Estimates from a network trained on simulations for materials that may not exist

formula	space group	theory	Δn(λ → ∞)
K2As2O5F2	C2/c	ML-r²SCAN shifted to the HSE06 gap	0.046